Estimates from a network trained on simulations for real and hypothetical materials (not simulated directly).

crystal; theory; valence band step from V2MoO8 to Cu3TaSe4 [eV]
Cu3TaSe4(110)/V2MoO8(100) heterojunction; ML-r2SCAN+rVV10 with HSE06 band edges; 1.55